Neural-network predictions (not simulated directly).

We ran ML-r²SCAN+rVV10 on CsInO2 (101) in I-42d and found that its E_vac − E_VBM is 3.41 eV.
We ran ML-r²SCAN+rVV10 on Sc2Te3 (20-21) in P3m1 and found that its E_vac − E_VBM is 5.35 eV.
When the (010) surface of BiPO5 in Cc is calculated with ML-r²SCAN, the E_vac − E_VBM is 8.26 eV.
When the (11-20) surface of AuScSe2 in R-3m is calculated with ML-r²SCAN+rVV10, the E_vac − E_VBM is 5.69 eV.
When B7AsO12 (100) in P213 is calculated with ML-r²SCAN, the E_vac − E_VBM is 7.79 eV.
We ran ML-r²SCAN+rVV10 on Cd6GeS8 (100) in Imm2 and found that its E_vac − E_VBM is 6.23 eV.
We ran ML-r²SCAN+rVV10 on HfZr2S6 (12-32) in P-3 and found that its E_vac − E_VBM is 6.49 eV.
We ran ML-r²SCAN+rVV10 on NdHSe (110) in P4/nmm (remark: 4f levels left out) and found that its E_vac − E_VBM is 5.04 eV.
When NH4LiPO3F (111) in P21/c is calculated with ML-r²SCAN+rVV10, the E_vac − E_VBM is 6.59 eV.
When the (0001) surface of MgBeSiO4 in R-3 is calculated with ML-r²SCAN, the E_vac − E_VBM is 5.93 eV.
We ran ML-r²SCAN+rVV10 on K2S3I2 (10-14) in R-3m and found that its E_vac − E_VBM is 5.37 eV.
We ran ML-r²SCAN on GdBiFe2O6 (010) in Pmn21 and found that its E_vac − E_VBM is 5.51 eV.
We ran ML-r²SCAN on the (110) surface of Li2TiO3 in Cmcm and found that its E_vac − E_VBM is 6.07 eV.
When Mg2Sc2Te5 (21-30) in P63/mmc is calculated with ML-r²SCAN, the E_vac − E_VBM is 5.25 eV.
We ran ML-r²SCAN on AgTaMoO6 (110) in P-1 and found that its E_vac − E_VBM is 6.98 eV.
When Ba2NiAlN3 (100) in Pbca is calculated with ML-r²SCAN, the E_vac − E_VBM is 1.90 eV.
When Be2CdGeTe2S2 (010) in Pmn21 is calculated with ML-r²SCAN, the E_vac − E_VBM is 5.14 eV.
We ran ML-r²SCAN on FeYO4 (11-20) in P3m1 and found that its E_vac − E_VBM is 5.84 eV.
We ran ML-r²SCAN on the (10-10) surface of NaI in P63mc and found that its E_vac − E_VBM is 6.50 eV.
When Sr2Pt3O8 (100) in C2/m is calculated with ML-r²SCAN, the E_vac − E_VBM is 1.94 eV.
We ran ML-r²SCAN on the (100) surface of Al8Zn8Sb8SeS7 in Pmmn and found that its E_vac − E_VBM is 5.06 eV.
When SrMg2In2N4 (10-1) in P21/c is calculated with ML-r²SCAN, the E_vac − E_VBM is 3.62 eV.
When PbTeF4 (011) in P21/c is calculated with ML-r²SCAN, the E_vac − E_VBM is 6.92 eV.
We ran ML-r²SCAN on the (10-10) surface of GeO2 in P61 and found that its E_vac − E_VBM is 7.87 eV.
When the (01-13) surface of Na3LaAs2 in P-3m1 is calculated with ML-r²SCAN, the E_vac − E_VBM is 3.08 eV.
We ran ML-r²SCAN+U+rVV10 on Ba3Nb2O8 (01-15) in R-3m and found that its E_vac − E_VBM is 6.33 eV.
When SrLaScO4 (213) in I4mm is calculated with ML-r²SCAN, the E_vac − E_VBM is 4.65 eV.
We ran ML-r²SCAN on Na2Li2Cr6Mg2Te4S13 (100) in I222 and found that its E_vac − E_VBM is 5.20 eV.
When Rb3BaThO9 (102) in P21/c is calculated with ML-r²SCAN, the E_vac − E_VBM is 3.24 eV.
We ran ML-r²SCAN+rVV10 on RaCuBr3 (001) in Pnma and found that its E_vac − E_VBM is 5.04 eV.
When Zn3LaSbS3 (310) in I-43m is calculated with ML-r²SCAN+rVV10, the E_vac − E_VBM is 4.83 eV.
When CuGeO3 (110) in P4/mbm is calculated with ML-r²SCAN+U+rVV10, the E_vac − E_VBM is 7.29 eV.